According to ML-PBEsol, the (11-20) surface of Sr2NiZn (R3m) has an electron work function of 2.7 eV. At the ML-r2SCAN level, a (101) slab of In₁₉Cu₃Pd₂₁Pt₂ (Immm) shows an electron work function of 4.5 eV.